monolayer Bi2Se3 on Ag(110); ML-r2SCAN+rVV10 with HSE06 band edges (remark: this method failed a lab check); electron barrier: -0.89 eV
PdTe2/monolayer PdSe2 contact; ML-r2SCAN+rVV10 with HSE06 band edges (remark: this method failed a lab check); electron barrier: 1.00 eV
Ag(110)/monolayer GeS contact; ML-r2SCAN+rVV10 with HSE06 band edges (remark: this method failed a lab check); electron barrier: 0.79 eV
Pd(110)/monolayer WSi2N4 contact; ML-r2SCAN+rVV10 with HSE06 band edges (remark: this method failed a lab check); electron barrier: 1.00 eV
Sb(01-12)/monolayer BiOCl contact; ML-r2SCAN+rVV10 with HSE06 band edges (remark: this method failed a lab check); electron barrier: -0.17 eV
Ir(100)/monolayer GaS contact; ML-r2SCAN+rVV10 with HSE06 band edges (remark: this method failed a lab check); electron barrier: 1.04 eV
monolayer MoS2 on TaC(100); ML-r2SCAN+rVV10 with HSE06 band edges (remark: this method failed a lab check); electron barrier: 0.20 eV
monolayer HfSe2 on Pd(110); ML-r2SCAN+rVV10 with HSE06 band edges (remark: this method failed a lab check); electron barrier: 0.40 eV
Ti3C2Cl2/monolayer MoSe2 contact; ML-r2SCAN+rVV10 with HSE06 band edges (remark: this method failed a lab check); electron barrier: 0.82 eV
ZrN(100)/monolayer h-BN contact; ML-r2SCAN+rVV10 with HSE06 band edges (remark: this method failed a lab check); electron barrier: 0.72 eV
Mo(111)/monolayer PdS2 contact; ML-r2SCAN+rVV10 with HSE06 band edges (remark: this method failed a lab check); electron barrier: 1.27 eV
Au(111)/monolayer ZrSe3 contact; ML-r2SCAN+rVV10 with HSE06 band edges (remark: this method failed a lab check); electron barrier: 0.34 eV